Predictions of a model fitted to DFT (not first-principles results)

ML-r²SCAN run on orthorhombic dicalcium silicate (Ca₂SiO₄) (Fddd) finished: below-bandgap Fresnel reflectance = 0.0678
ML-HSE run on orthorhombic Mg₂Zn₇Te₂N₁₀ (Pmm2) finished: below-bandgap Fresnel reflectance = 0.170